According to ML-HSE06 hybrid DFT, CsRbAl6Sn2Sb4 in C2/c has an estimated Eg^dir of 0.95 eV.
At the ML-r2SCAN meta-GGA level, CoPdPtZn in I-4m2, #119 shows an unscreened intraband plasma energy of 6.08 eV.
At the ML-r2SCAN meta-GGA level, Cu6Ni2Al in Immm, #71 (remark: probably metallic, and in good metals electrons carry most of the heat) shows a minimum phonon thermal conductivity of 1.19 W m⁻¹ K⁻¹.
At the ML-r2SCAN meta-GGA level, Ta4CoIr5 in P4/mmm, #123 shows a reflectivity for light of wavelength 550 nm of 52.0 %.
At the ML-r2SCAN meta-GGA level, Ca2CdTeO6 in P2_1/c, #14 shows a refractive index (RI) of 1.96.
At the ML-r2SCAN meta-GGA level, Ta14RhPd in Cmmm, #65 shows an optical dielectric constant (real part, 633 nm) of -7.5.
According to ML-r2SCAN meta-GGA, Au2CuZn3 in P6_3/mmc, #194 has a Fermi-level spin polarization magnitude of 4.1 %.
At the ML-r2SCAN meta-GGA level, Ba3HfZr2N6 in C2/m, #12 (temperature: 300 K) shows a wave-like tunneling share of κL in percent of 16.7.
At the ML-r2SCAN+U level, C3WO6 in R3, #146 shows an elastic constant C11 of 50 GPa.
According to ML-r2SCAN meta-GGA, SrTiRhP2 in C2, #5 has an interband part of Im ε(ω) at a photon energy of 5 eV of 7.35.
According to ML-r2SCAN+rVV10 and r2SCAN, ordered Bi2S1.5Se1.5 in I4/m, #87 has a Frohlich constant for electrons of 0.78.
At the ML-r2SCAN with spin–orbit coupling level, C36H28N2ZnO2 in P-1 shows a linear spin-splitting coefficient for holes of 0.0000 eV Å.
According to ML-r2SCAN meta-GGA, Sn2Pd in I4/mmm, #139 has an elastic constant C66 of 29.9 GPa.
At the ML-r2SCAN meta-GGA level, CsK2AuO2 in Pnma, #62 shows a highest zone-center longitudinal optical phonon frequency of 608 1/cm.
According to ML-r2SCAN meta-GGA, ScZrAuIn in P4mm, #99 has a reflectivity at the dip of 41.7 %.
According to ML-r2SCAN meta-GGA, KTa2Pt4O12 in R-3m, #166 has a transverse sound velocity of 2.46 km/s.